Q: What does ML-r2SCAN+U+rVV10 give for Cs2NaUBr6 (Fm-3m)?
A: The m<sub>e</sub>* is 1.48 m0.